A fitted model's guesses for real and hypothetical materials (not first-principles results).

At the ML-r²SCAN+U level, MgTiTe(PO4)3 (space group Cc) shows a shear modulus of 40.0 GPa. According to ML-r²SCAN+rVV10 with HSE06 band edges, ZrNCl monolayer contacted by Ni(100) (remark: this method failed a lab check) has an electron barrier of 0.06 eV. According to ML-r2SCAN meta-GGA, melt-quenched amorphous Zn40.9Bi7.8O48.7N2.6 (remark: a learned potential made the glass) has a static dielectric constant of 15.2. At the ML-r²SCAN+rVV10 level, the Bi–As antisite pair in As3 Bi4 In1 Se12 (space group P2/m, no. 10) (charge: 0) shows an energy to exchange two nearby atoms of -0.04 eV. According to ML-HSE06 with spin–orbit coupling, In0.625Al0.0625Ga0.3125As/In0.6875Al0.3125As0.5Sb0.5, pseudomorphic on AlAs0.3125Sb0.6875(110) (remark: this method failed a lab check) has an electron barrier from the first layer into the second of 0.70 eV. At the ML-r2SCAN meta-GGA level, Ga3 O7 Sr1 Y1 (space group P21212, no. 18) shows a hole mass of 6.6 m_e. According to ML-r2SCAN meta-GGA, W3Cr on amorphous Al2O3 (remark: a learned potential made the glass; this method failed a lab check) has an effective work function of 4.05 eV. According to ML-r2SCAN meta-GGA, melt-quenched amorphous Zn-doped GeO2 (15 cation % Zn) (remark: a learned potential made the glass) has a static dielectric constant of 6.91. At the ML-r2SCAN meta-GGA level, Ge2 La1 Nb1 (space group Pmma, no. 51) shows a predicted band gap of 0.00 eV. According to ML-r²SCAN with HSE06's shift, melt-quenched amorphous (Zr0.62Hf0.22Ge0.16)O2 (remark: a learned potential made the glass; this method failed a lab check) has a predicted Tauc gap of 5.17 eV. According to ML-r2SCAN meta-GGA, the interface between Sr3Sc and HfO2 (remark: a learned potential made the glass; this method failed a lab check) has an effective work function of 3.23 eV. According to ML-r2SCAN meta-GGA, In1 O2 Se1 Y1 (space group Cmcm, no. 63) has a predicted band gap of 1.74 eV. According to ML-r²SCAN with HSE06's shift, melt-quenched amorphous Y-B-P-O (cation ratio Y:B:P = 37:33:30) (remark: a learned potential made the glass; this method failed a lab check) has a predicted Tauc gap of 6.81 eV. According to ML-r²SCAN+rVV10 with HSE06 band edges, Mo(110) on Cu2O(111) (cuprite structure) has an electron barrier of 0.98 eV. According to ML-HSE06 hybrid DFT, Ca5 Cu1 Se4 (space group I4/m, no. 87) has a predicted band gap of 0.07 eV. According to an ML model of a dielectric-dependent hybrid with spin–orbit coupling, NaSbO3/PbTi0.5Sn0.5O3, pseudomorphic on PbSn0.5Ti0.5O3(001) (remark: this method failed a lab check) has a hole barrier from the first layer into the second of -1.42 eV.